ML-DFT (r2SCAN) gives Ti5Ir4In (space group P4/mmm, no. 123) a magnetisation of 0.05 T.